Surrogate-model predictions

Within surrogate r2SCAN+rVV10, a film of Ce (001) on TiAl-terminated Ti<sub>3</sub>AlN (001) (remark: this method has passed no lab check, and failed one on pairs that react) is found to have a work of separation (WoS) of 2.37 J m-2.

Within surrogate r2SCAN+rVV10, MoSi2-type TaNi<sub>2</sub> (001) on cubic HoTl (100) is found to have a work of interfacial separation of 3.67 J m-2.

Within surrogate r2SCAN+rVV10, rock-salt InTe (111) on hexagonal Cd (0001) is found to have a work of interfacial separation of 0.77 J m-2.

bcc Ta (100) on zircon-type TbVO<sub>4</sub> (110) was studied in surrogate r2SCAN+rVV10 (remark: this method failed a lab check: work of separation), where its work of interfacial separation equals 2.45 J m-2.